Machine-learning estimates, not calculations

Q: What does estimated HSE06 give for interstitial Li next to interstitial N in monoclinic HfO2 (P21/c) (remark: shallow levels aren't counted)?
A: The trap level E<sub>t</sub> − E<sub>v</sub> (3+/4+) is 0.96 eV.